Calculated results with some random noise added

rhombohedral YOF (space group #166), tin–vacancy pair moving on the yttrium sublattice, 2- charge state | approximate DFT (r2SCAN) | migration energy for two-dimensional diffusion in the (0 0 1) plane: 2.91 eV
BeO (space group P63mc), Co migration by the interstitial mechanism, wurtzite, charge 0, unpaired electrons: 1 | approximate DFT (r2SCAN) | migration energy for two-dimensional diffusion in the (0 0 1) plane: 0.31 eV
monoclinic HfO2 (space group #14), palladium interstitial migration, neutral charge state | approximate DFT (r2SCAN) | migration energy for two-dimensional diffusion in the (1 0 0) plane: 2.78 eV
zincblende ZnS (space group #216), cobalt interstitial migration, 1+ charge state, unpaired electrons: 2 | approximate DFT (r2SCAN) | Em (3D): 0.62 eV
3C-SiC (space group #216), germanium interstitial migration, 4+ charge state | approximate hybrid DFT (HSE06) | Em (3D): 3.87 eV
fluorite-type CaF2 (space group #225), molybdenum interstitial migration, 2+ charge state | approximate DFT (r2SCAN) (remark: r2SCAN's barrier changed by -0.50 eV from the smaller supercell to the larger, so it may not be converged in the cell's size; The program warned of excitonic_instability at the lowest form or on the highest hop, so an electronic state may not be the lowest; At the highest saddle the closed shell isn't the lowest electronic state; If the spin changes on the way, to 2 unpaired electrons, the barrier in r2SCAN in the smaller cell could be as low as 3.77 eV; If the spin changes on the way, to 4 unpaired electrons, the barrier in r2SCAN could be as low as 2.74 eV; If the spin changes on the way, to 4 unpaired electrons, the barrier in HSE06 could be as low as 2.74 eV) | Em (3D): 4.42 eV
orthorhombic Si2N2O (space group #36), copper interstitial migration, neutral charge state, unpaired electrons: 1 | approximate hybrid DFT (HSE06) | migration barrier along [0 0 1]: 0.45 eV
orthorhombic YF3 (space group #62), antimony interstitial migration, 1- charge state | approximate DFT (r2SCAN) (remark: The r2SCAN search in 64 sites also met a path whose top is at only about 0.5 eV; The lowest form's or the saddle's largest moves, in the smaller cell and then in HSE06, add up to over 0.8 Å, so HSE06's value is less sure) | migration energy for two-dimensional diffusion in the (0 1 0) plane: 0.81 eV
bulk 2H-WS2 (space group #194), potassium interstitial migration, 1+ charge state | approximate DFT (r2SCAN) (remark: r2SCAN's barrier changed by -0.36 eV from the smaller supercell to the larger, so it may not be converged in the cell's size) | migration energy for two-dimensional diffusion in the (0 0 1) plane: 1.41 eV
Y2O3 (space group Ia-3), C migration by the vacancy mechanism, bixbyite, on O's site, paired with a vacancy of O, charge -2 | approximate DFT (r2SCAN) (remark: At the highest saddle the closed shell isn't the lowest electronic state) | Em (3D): 2.42 eV
zircon-type HfSiO4 (space group #141), silver interstitial migration, 1+ charge state | approximate DFT (r2SCAN) | migration barrier along [0 0 1]: 0.37 eV
corundum Al2O3 (space group #167), platinum interstitial migration, 2+ charge state, unpaired electrons: 2 | approximate DFT (r2SCAN) (remark: If the spin changes on the way, to 0 unpaired electrons, the barrier in r2SCAN could be as low as 1.50 eV; If the spin changes on the way, to 0 unpaired electrons, the barrier in HSE06 could be as low as 1.47 eV) | Em (3D): 2.66 eV
zircon-type ZrSiO4 (space group #141), sulfur–vacancy pair moving on the oxygen sublattice, 2+ charge state | approximate DFT (r2SCAN) | Em (3D): 2.39 eV
β-Si3N4 (space group #176), tantalum interstitial migration, 2+ charge state, unpaired electrons: 3 | approximate DFT (r2SCAN) | migration barrier along [0 0 1]: 1.53 eV
diamond-cubic C (space group #227), zinc interstitial migration, 2+ charge state | approximate DFT (r2SCAN) | Em (3D): 0.71 eV
Y3Al5O12 (space group Ia-3d), Fe migration by the interstitial mechanism, garnet, charge +3, unpaired electrons: 5 | approximate DFT (r2SCAN) | Em (3D): 0.7 eV
anatase TiO2 (space group #141), cobalt interstitial migration, 3+ charge state, unpaired electrons: 2 | approximate DFT (r2SCAN) | Em (3D): 1 eV
hexagonal BN (space group #194), fluorine interstitial migration, 1- charge state | approximate DFT (r2SCAN) | migration energy for two-dimensional diffusion in the (0 0 1) plane: 0.42 eV
GaN, lithium interstitial migration, 1+ charge state | approximate hybrid DFT (HSE06) | migration barrier along [0 0 1]: 1.28 eV
bixbyite Sc2O3 (space group #206), gold interstitial migration, 1+ charge state | approximate DFT (r2SCAN) | Em (3D): 1.19 eV
hexagonal La2O3 (space group #164), silver interstitial migration, 1+ charge state | approximate DFT (r2SCAN) | migration energy for two-dimensional diffusion in the (0 0 1) plane: 0.59 eV